Predictions of a model fitted to DFT for known or invented materials.

The (0001) surface of SnTe2 (R-3m) (from the bulk band edges) was studied in ML-r2SCAN+rVV10, where its E_vac − E_CBM equals 5.2 eV. Within ML-DFT-r2SCAN, IKO₆Pb (P6₃22) is found to have a piezoelectric voltage constant g33 maximized over crystal orientation of 5 mV m/N.